Nb2TaYO6 (Amm2, orthorhombic), neutral Ta vacancy, Ta-rich by ML-r2SCAN -> formation energy 3.54 eV
Ni6Co11Y2 (R-3m, rhombohedral), neutral Co vacancy, Co-rich by ML-r2SCAN -> formation energy 1.47 eV
Ru4MnHf3 (P4/mmm, tetragonal), neutral Ru vacancy, Ru-rich by ML-r2SCAN -> formation energy 2.01 eV
Ba2SrSi2 (I4/mmm, tetragonal), neutral Ba vacancy, Ba-rich by ML-r2SCAN -> formation energy 1.68 eV